Surrogate-model predictions

B2 ErMg (110) covered by fcc Cu (110) by ML-estimated r2SCAN+rVV10 => ideal work of separation (W_sep) 2.89 J/m^2
orthorhombic Zr3AlN (001) covered by C40 NbGe2 (0001) by ML-estimated r2SCAN+rVV10 => ideal work of separation (W_sep) 3.2 J/m^2